Approximate values from a learned model (not first-principles results).

With ML-r2SCAN, we obtain for Sr10Hf6Al3Pd6Au2 (No. 5) an estimated bandgap energy of 0.00 eV.